Surrogate-model predictions

Crystal; Functional; Remark; W_sep [J m-2]
scheelite-type HfGeO₄(112) with a Sr(111) overlayer; ML-predicted r²SCAN+rVV10; this method failed a lab check: a work of adhesion's change between two substrates; 2.47
NbIr(100)/Tm(101̄1); ML-predicted r²SCAN+rVV10; -; 4.37